Properties predicted by machine learning for known or invented materials.

* B21.1La12.8Si7.4O44.6N14.1 glass: ML-r2SCAN+rVV10 (remark: a learned potential made the glass) density ρ 4.04 g/cc
* Nb/Ga-doped GeO2 glass (18 cation % Nb and 5 cation % Ga): ML-r2SCAN+rVV10 (remark: a learned potential made the glass) density ρ 3.76 g/cc